Surrogate-model predictions

According to ML-HSE06 hybrid DFT, Cl on Si's site next to interstitial Mn in 3C-SiC (space group F-43m) has a binding energy of the complex (Cl_Si[+] + Mnᵢ[+] -> (Cl_Si–Mnᵢ)[2+], isolated defects minus complex) of 1.09 eV. At the ML-estimated HSE06 hybrid DFT level, the vacancy–nickel complex (V_O–Niᵢ) in Si₂N₂O (space group Cmc2₁) shows a binding energy of the complex (V_O[+] + Niᵢ[+] -> (V_O–Niᵢ)[2+], isolated defects minus complex) of 0.71 eV.